Machine-learning estimates, not calculations

Q: What does ML-estimated hybrid DFT (HSE06) give for N on O's site next to Ti on In's site in bixbyite In2O3 in Ia-3?
A: The binding energy (energy cost of separating the pair) for E_F at midgap is -0.02 eV.

Q: What does ML-estimated hybrid DFT (HSE06) give for a Ca-on-Si substitution adjacent to a Zr-on-Si substitution in alpha-quartz SiO2?
A: The binding energy (energy cost of separating the pair) for Ca_Si^+1 + Zr_Si^0 ⇌ (Ca_Si-Zr_Si)^+1 is 0.68 eV.

Task: estimate the ML-predicted hybrid DFT (HSE06) result for Ca on Al's site next to La on Al's site in wurtzite AlN in P63mc (remark: shallow levels aren't counted).
Answer: double donor level (+2/+1) above E_v 0.19 eV

Task: estimate the surrogate hybrid DFT (HSE06) result for a Sb-on-Si substitution adjacent to a Sc-on-Si substitution in 4H-SiC in P6_3mc.
Answer: binding energy (energy cost of separating the pair) for Sb_Si^+1 + Sc_Si^-1 ⇌ (Sb_Si-Sc_Si)^0 0.34 eV

Q: What does ML-hybrid DFT (HSE06) give for a Nb-on-Ga substitution adjacent to a Be interstitial in GaN (remark: shallow levels aren't counted)?
A: The triple donor level (+3/+2) above E_v is 1.41 eV.

Q: What does ML-estimated hybrid DFT (HSE06) give for Se on O's site next to a vacancy of O in HfO2 in Pca21 (remark: shallow levels aren't counted)?
A: The transition level (-3/-4) above E_v is 5.82 eV.

Task: estimate the surrogate hybrid DFT (HSE06) result for a Mo-on-Ga substitution adjacent to a Ti-on-Ga substitution in monoclinic Ga2O3.
Answer: binding energy (energy cost of separating the pair) for Mo_Ga^0 + Ti_Ga^0 ⇌ (Mo_Ga-Ti_Ga)^0 0.05 eV

Q: What does ML-hybrid DFT (HSE06) give for a Ga-on-B substitution adjacent to a B vacancy in BN in F-43m (remark: shallow levels aren't counted)?
A: The acceptor level (0/-1) above E_v is 1.98 eV.

Task: estimate the surrogate hybrid DFT (HSE06) result for a P-on-Zr substitution adjacent to interstitial O in monoclinic ZrO2 (remark: shallow levels aren't counted).
Answer: transition level (+1/-1) above E_v 2.1 eV

Q: What does ML-predicted hybrid DFT (HSE06) give for Ge on In's site next to Si on Ga's site in InGaZnO4 in P2/m (an ordered alloy)?
A: The binding energy (energy cost of separating the pair) for E_F at the CBM is -0.28 eV.